Output of a DFT surrogate for real and hypothetical materials (not simulated directly):

compound  symmetry  method  mean linear thermal expansion at 300 K by r2SCAN [10⁻⁶/K]
MnFeZn2  P4/mmm  ML-r2SCAN, quasi-harmonic to first order  15